Machine-learning estimates, not calculations

Task: estimate the ML-HSE result for Ag_Al–K_i in 2H-AlN.
Answer: binding energy (positive if they attract) (Ag_Al(-2) + K_i(+1) → Ag_Al–K_i(-1)) 1.58 eV

Q: What does ML-HSE give for vanadium diffusing interstitially in Ga2O3 (space group C2/m) (β-phase, charge state +2)?
A: The migration barrier is 0.88 eV.

Task: estimate the estimated HSE result for Va_Ga–Na_i in cubic GaP (remark: shallow levels aren't counted).
Answer: transition level below conduction band (0/-1) 1.92 eV

Task: estimate the ML-estimated HSE result for O_Ge–Ta_Si in zinc blende Si0.5Ge0.5 (chemically ordered alloy).
Answer: binding energy (positive if they attract) (O_Ge(-1) + Ta_Si(0) → O_Ge–Ta_Si(-1)) 1.95 eV

Task: estimate the ML-predicted HSE result for Lu_Ga–F_i in hexagonal GaN.
Answer: binding energy (positive if they attract) (between neutral defects) 0.68 eV

Task: estimate the surrogate HSE result for Sn_Si–Va_O in α-quartz SiO2 (space group P3221).
Answer: binding energy (positive if they attract) (Sn_Si(0) + v_O(+2) → Sn_Si–v_O(+2)) 1.24 eV

Task: estimate the ML-r²SCAN result for antimony diffusing interstitially in ZrO2 (space group P21/c) (monoclinic, charge state +3).
Answer: migration barrier 2.49 eV

Q: What does estimated HSE give for Ba_Hf–La_Hf in m-HfO2 (remark: shallow levels aren't counted)?
A: The transition level above valence band (+1/0) is 0.48 eV.